Values estimated by a neural network for materials that may not exist

ML-HSE run on orthorhombic CsVO₂Cl₂ in Pnma, (110) face, from the bulk band edges finished: ionization potential = 8.28 eV
ML-r²SCAN run on orthorhombic AuRh₅ in Cmmm, (010) face finished: energy of hydrogen adsorption with the regularized-restored SCAN (r²SCAN) functional = -0.43 eV
ML-r²SCAN run on monoclinic Li₃OCl in Pc, at a temperature of 300 K finished: κL (isotopically pure) = 2.42 W m⁻¹ K⁻¹
ML-r²SCAN run on tetragonal Li₂MgCdP₂ in P4̄m2 finished: shear elastic modulus = 43.4 GPa
ML-r²SCAN run on CuSb2Te in R-3m finished: ħω_p = 8.37 eV
ML-r2SCAN+rVV10 run on Rb2HfPaTl2Te6 in Pnma finished: mean κ_lat at 300 K with no phonon–isotope scattering (r2SCAN phonon BTE) = 0.42 W m⁻¹ K⁻¹
ML-r2SCAN and HSE06 run on monoclinic NaZn₃F₇ in P2₁/m finished: total (electronic + ionic) dielectric constant = 8.4
ML-r2SCAN+rVV10 with HSE06 band edges run on ZnPtF₆(011̄2)/Bi₂OS₂(001) heterointerface finished: Ev(film) - Ev(substrate) = -3.43 eV